Q: What does ML-r²SCAN give for GeIrRuSc₂V₂ (space group P2₁/m, #11)?
A: The Curie Weiss temperature is 66 K.